Values estimated by a neural network for known or invented materials (not first-principles results)

NiSr on top of a-ZrO2 by ML-r2SCAN (remark: a learned potential made the glass) -> unrelaxed work of separation 2.5 J m-2
AuCr on top of a-HfSiO4, interfacial oxygen 4.5 nm⁻² by ML-r2SCAN (remark: a learned potential made the glass) -> unrelaxed work of separation 1.5 J m-2
crystalline IrRu on amorphous Al2O3 with 4.5 O/nm² between them by ML-r2SCAN (remark: a learned potential made the glass) -> unrelaxed work of separation 1.4 J m-2
Pb3Al on top of a-Al2O3 by ML-r2SCAN (remark: a learned potential made the glass) -> unrelaxed work of separation 0.5 J m-2
Ba3Ir on amorphous ZrO2 by ML-r2SCAN (remark: a learned potential made the glass) -> unrelaxed work of separation 2.6 J m-2
largely disordered Pb3Ru on top of a-HfO2 by ML-r2SCAN (remark: a learned potential made the glass) -> unrelaxed work of separation 0.3 J m-2
Sn3Pb on top of a-HfO2, interfacial oxygen 4.5 nm⁻² by ML-r2SCAN (remark: a learned potential made the glass) -> unrelaxed work of separation 2.4 J m-2
crystalline BiLuN2 on top of a-HfO2, interfacial oxygen 4.5 nm⁻² by ML-r2SCAN (remark: a learned potential made the glass) -> unrelaxed work of separation 3.5 J m-2